Rough figures, taken from calculations and perturbed at random

* monoclinic HfO2, F_i interstitial beside Zr in place of one Hf atom: approximate HSE06 (remark: Zr_Hf–F_i(+1) can rearrange into a lower defect; Zr_Hf–F_i can rearrange into a lower defect; F_i(+1) can rearrange into a lower defect; F_i can rearrange into a lower defect) binding energy (positive if they attract) (Zr_Hf(0) + F_i(+1) → Zr_Hf–F_i(+1)) 0.08 eV